# Properties predicted by machine learning for materials that may not exist

Formula & Symmetry & Theory & Direct absorption at 589 nm [per μm] \\
\hline
C$_{8}$H$_{16}$N$_{6}$Se$_{2}$ & #2 & ML-r²SCAN+rVV10 shifted to the HSE06 gap & 0.0 \\